Machine-learning estimates, not calculations

La2O3, Lu on the La site paired with a La vacancy in charge state -3, hexagonal / surrogate r2SCAN / hopping barrier for long-range diffusion: 1.97 eV
C, Cu_C-V_C pair carrying total charge -2, diamond-cubic / ML-estimated r2SCAN / migration enthalpy: 7.08 eV